Approximate values from a learned model for possibly hypothetical materials.

orthorhombic MnSeO$_{3}$ (Pnma, orthorhombic), at 300 K by ML-r2SCAN+U -> isotopically pure lattice thermal conductivity 2.58 W/(m K)
Pb6In10S21 (C2/m) by ML-r²SCAN -> mean lattice thermal conductivity with one isotope of each element at 300 K by the Boltzmann equation in r2SCAN 0.72 W/(m K)
rhombohedral CrZr$_{15}$O$_{6}$N$_{18}$ (R3, rhombohedral) by ML-r²SCAN -> mean lattice thermal conductivity with one isotope of each element at 300 K by the Boltzmann equation in r2SCAN 4.9 W/(m K)
monoclinic La$_{4}$N$_{2}$Te$_{2}$S (C2/m, monoclinic), at 300 K by ML-r2SCAN+rVV10 -> isotopically pure lattice thermal conductivity 3.3 W/(m K)